ML-r2SCAN+rVV10 with HSE06 band edges gives the L10 NbIr(101)/tetragonal SrMoO4(001) contact (remark: this method failed a lab check) an electron barrier of 0.7 eV. ML-r2SCAN+rVV10 with HSE06 band edges predicts that P-31m Ta2N(10-10) on Pnna BiTaO4(010) (remark: this method failed a lab check) has an electron barrier of 0.8 eV. ML-r2SCAN+rVV10 with HSE06 band edges gives the cubic TaN(100)/chalcopyrite CaGeN2(110) contact (remark: this method failed a lab check) an electron barrier of 1.8 eV. ML-r2SCAN+rVV10 with HSE06 band edges gives the rock-salt ErAs(100)/orthorhombic MgSiN2(010) contact (remark: this method failed a lab check; 4f levels left out) an electron barrier of 2.9 eV.